- amorphous Al–Hf–Nb–Si–O (19.6 at.% Al, 8.9 at.% Hf, 5.4 at.% Nb, 1.8 at.% Si and 64.3 at.% O): ML-r2SCAN+rVV10 (remark: a learned potential made the glass) volumetric mass density 5.26 g/cm³
- amorphous Si54La36Ta10 oxide: ML-r2SCAN+rVV10 (remark: a learned potential made the glass) volumetric mass density 4.58 g/cm³
- amorphous Pb–Hf–La–O (27.8 at.% Pb, 10.4 at.% Hf, 5.2 at.% La and 56.5 at.% O): ML-r2SCAN+rVV10 (remark: a learned potential made the glass) volumetric mass density 8.24 g/cm³
- amorphous Sb29Ge17S31Te23: ML-r2SCAN+rVV10 (remark: a learned potential made the glass) volumetric mass density 4.81 g/cm³
- amorphous Ni$_{4}$Zr: ML-r2SCAN meta-GGA (remark: a learned potential made the glass) volumetric mass density 8.55 g/cm³
- amorphous Al–Ta–Y–O (28.9 at.% Al, 4.9 at.% Ta, 4.2 at.% Y and 62 at.% O): ML-r2SCAN+rVV10 (remark: a learned potential made the glass) volumetric mass density 4.38 g/cm³
- amorphous Al73Si19Zr8 oxide: ML-r2SCAN+rVV10 (remark: a learned potential made the glass) volumetric mass density 3.22 g/cm³
- amorphous FeNiB (atomic ratio Fe:Ni:B = 46:12:42): ML-r2SCAN meta-GGA (remark: a learned potential made the glass) volumetric mass density 6.99 g/cm³
- amorphous FeZrCo (atomic ratio Fe:Zr:Co = 74:16:10): ML-r2SCAN meta-GGA (remark: a learned potential made the glass) volumetric mass density 7.59 g/cm³
- amorphous WTaCu (atomic ratio W:Ta:Cu = 82:9:9): ML-r2SCAN meta-GGA (remark: a learned potential made the glass) volumetric mass density 16.65 g/cm³
- amorphous N50W37Zn13 oxide: ML-r2SCAN+rVV10 (remark: a learned potential made the glass) volumetric mass density 4.74 g/cm³
- amorphous Si63La27Ti10 oxide: ML-r2SCAN+rVV10 (remark: a learned potential made the glass) volumetric mass density 3.72 g/cm³
- amorphous Ge–Zr–Nb–Si–O (19.4 at.% Ge, 5.5 at.% Zr, 5.5 at.% Nb, 1.9 at.% Si and 67.6 at.% O): ML-r2SCAN+rVV10 (remark: a learned potential made the glass) volumetric mass density 3.99 g/cm³
- amorphous Zn–In–Sn–O (20.3 at.% Zn, 18.6 at.% In, 4.3 at.% Sn and 56.8 at.% O): ML-r2SCAN+rVV10 (remark: a learned potential made the glass) volumetric mass density 6.38 g/cm³
- amorphous AgGaGe (atomic ratio Ag:Ga:Ge = 91:2:7): ML-r2SCAN+rVV10 (remark: a learned potential made the glass) volumetric mass density 8.65 g/cm³
- amorphous Hf–Y–La–O–N (23 at.% Hf, 13.3 at.% Y, 4 at.% La, 35.2 at.% O and 24.5 at.% N): ML-r2SCAN+rVV10 (remark: a learned potential made the glass) volumetric mass density 7.85 g/cm³